Estimated by a model fitted to DFT

Pm-3m ZrRu(110) on Pnma CaZrO3(001) was studied in ML-predicted r²SCAN+rVV10 (remark: this method failed a lab check: work of separation), where its interfacial work of separation equals 2.33 J/m2. R-3c Ga2O3(01-12) on Pna21 ZnSiN2(010) was studied in ML-predicted r²SCAN+rVV10, where its interfacial work of separation equals 3.4 J/m2. TiIr3(111) deposited on cubic PbTiO3(100) was studied in ML-predicted r²SCAN+rVV10 (remark: this method failed a lab check: work of separation), where its interfacial work of separation equals 1.91 J/m2. Within ML-predicted r²SCAN+rVV10, R32 Ni3Se2(10-11) on I4/mcm W2B(211) is found to have an interfacial work of separation of 2.65 J/m2.